Surrogate-model predictions for known or invented materials (not simulated directly).

With ML-DFT-r2SCAN, we obtain for the (401) surface of S₆Si₂TeTl₅ [C2/m] a surface energy σ of 0.13 J m-2.